Neither calculated nor measured, every value below is a machine-learned model's estimate of what the named method would find. Some random noise has been added.

The ML-estimated DFT-HSE06 functional places the association energy (positive if bound) for neutral defects for a cobalt atom occupying a silicon lattice site adjacent to a scandium atom occupying a nitrogen lattice site in sinoite (Si2N2O) at 5.12 eV.
ML-estimated DFT-HSE06 predicts the binding energy for neutral pair from neutral constituents (> 0 is attractive) for O on As's site next to interstitial Sc in zinc-blende GaAs (F-43m) to be 1.2 eV.
With exchange and correlation described by ML-estimated DFT-HSE06, the association energy (> 0 is attractive) for neutral defects for the complex formed by a substitutional Na impurity at the In site and an interstitial Na atom in cubic indium oxide is about 3.70 eV.
Within the ML-estimated DFT-HSE06 approximation, the pair dissociation energy (energy needed to split the neutral pair into isolated neutral defects) for a complex of Pd substituting for Mo and an extra Pt atom on the monolayer at nearest-neighbour separation in monolayer MoSe2 takes the value 3.1 eV.
If you need the incremental interstitial binding energy for a single Ta interstitial attached to a vacancy with one B on neighbouring lattice sites in diamond-cubic Ge (remark: all defects neutral), ML-estimated DFT-HSE06 gives about 4.8 eV.
Using ML-estimated DFT-HSE06, we find that the binding energy E<sub>b</sub> (positive if bound) for neutral pair from neutral constituents for substitutional Ge next to substitutional Pd in Si is 0.4 eV.
Property: binding energy Eb (neutral defects, energy released on pairing); system: the Cl–Se complex (Cl(O)–Se(O)) in hexagonal La2O3 (P-3m1); ML-estimated DFT-HSE06 value: about -0.75 eV.
With the ML-estimated r²SCAN+rVV10 functional, the impurity-modified work of separation for Cr(110) on MgO(110) with 6.7e14 atoms/cm² of H trapped beneath the film (remark: this method failed a lab check: a work of adhesion's change between two substrates) works out to 1.66 J m-2.
With the ML-estimated DFT-HSE06 functional, the neutral-interstitial binding energy for a monovacancy with three N substituted in its first shell in Si (silicon) with the Ru interstitial attached works out to 1.9 eV.
Method: ML-estimated DFT-HSE06; property: binding energy (isolated defects minus complex) for neutral defects; structure: a W substitutional on Si paired with Ni in an interstitial position in zinc-blende Si0.5Ge0.5 (F-43m, #216, ordered alloy); value: 1.7 eV.
This section concerns the Au–Ti complex (Auᵢ–Ti_Ge) in germanium, whose pairing energy (positive = bound) for neutral defects in ML-estimated DFT-HSE06 is 2.19 eV.
Applied to Cl at an interstitial site neighboring a Mo atom occupying a Sn lattice site in cassiterite (tin dioxide), ML-estimated DFT-HSE06 gives the association energy for neutral defects (isolated defects minus complex) as about 1.6 eV.
In ML-estimated DFT-HSE06, the binding energy of the complex (energy released on pairing) for neutral pair from neutral constituents associated with a defect pair of vanadium substituting for Zn and interstitial Hf in IGZO (P2/m, no. 10, long-range-ordered alloy) is about -0.73 eV.
Here the film-substrate work of separation (including relaxation, with the impurity remaining on the surface where it is more stable) for YOF(0001) coated with Pt(111), with an amount of B equivalent to 1/2 ML at the boundary (remark: not checked against measurements) is given by ML-estimated DFT-r2SCAN as 0.5 J m-2.
For a single Li atom replacing Mo in the first coordination shell of Mn on the Mo sublattice in monolayer MoS2, the ML-estimated DFT-HSE06 binding energy (energy released when two neutral defects form a neutral pair) is about 1.0 eV.
The ML-estimated DFT-HSE06 value of the interstitial detachment energy (cost of moving the added interstitial far from the cluster, all species neutral) for the vacancy-dopant cluster C4V in Si with the C_i defect attached is about 2.6 eV.
